A fitted model's guesses for possibly hypothetical materials (not simulated directly)

[ML-r2SCAN with HSE06 band edges] LuBO3 in P31, interstitial H, in the growth that favours it most (remark: further charges may be stable): formation energy with the Fermi level at midgap = 1.72 eV
[an ML model of the study of a defect (r2SCAN, against HSE06's band edges, with one trapped carrier's self-interaction removed)] CdAg2SiS4 in I-42m, No. 121, Sr substituting for Ag (remark: further charges may be stable): E_f(defect) at EF = (EV + EC)/2 for the most favorable chemical potentials = 1.32 eV
[ML-r2SCAN+rVV10 with HSE06 band edges] HgCs3Br5 in Pnma, No. 62, Br vacancy, in the growth environment that most promotes this defect (remark: further charges may be stable): formation energy with the Fermi level at midgap = 0.65 eV
[an ML model of the study of a defect (r2SCAN+rVV10, against HSE06's band edges)] CdZn2Se3 in Cc, I on Se's site (remark: further charges may be stable): E_f(defect) at EF = (EV + EC)/2 for the most favorable chemical potentials = 0.39 eV